Estimates, from a fitted model

# ML-estimated high-frequency relative permittivity
Ni0.89Cu0.11Cr2O4: 5.0
Sr0.85Ca0.15Cl2: 2.8
F11 I3 Pb1: 2.9
As2 Se6 Sn1: 10
N6 W1 Zr3: 9
Li2Al2Cd3Se5S2: 5.0
Ge2 Rb2 S5: 3.9
Rb1 S3 Sb1 (R-3): 5.0
Ge2 O1 Sb2 Te4: 29
Hg2 I6 Zn1: 4.9
Al1 H10 Ho2 K1: 4.5
Ag2 Mn1 S4 Sn1: 6.2
Cs0.3Rb0.7F: 2.1
NdTaS4: 9
AgGa0.85Al0.15Se2 (I-42d): 6.8
TbYO3 (Pnma): 4.0
Al1 K1 Se2: 4.1
Ge9 N20 Sr9 Zn3: 4.8
Pb0.56Sn0.44Se: 27
Cs4 O5 Pb1 Si2 Sr6: 6.9
In1 O1: 5.4
Co1 Li3 O2: 3.7
Br1 Cl4 K1: 3.3
K3HgI4Cl: 3.3
Ba2 Cu1 S3 (Pnma): 5.6
Al1 F1 O1: 2.4
BiFe0.8In0.2O3 (R3c): 6.3
Cd6 O5 Se1: 6.0
Cu0.54Ca0.46MoO4: 4.1
Al6 B6 Cu4 Mn1 O23: 3.4
Si0.3Ag4Ge0.7O4: 4.8
B3 Co1 O6 (C2/m): 3.6